{"compound": "LuV2Fe10", "space_group": "Immm", "system": "(010) surface", "method": "ML-DFT-r2SCAN", "ΔE_ads(OH) at the r²SCAN level [eV]": -2.0}
{"compound": "La7Pd3", "space_group": "P63mc", "method": "ML-DFT-r2SCAN", "bulk resistivity at room temperature [μΩ cm]": 310}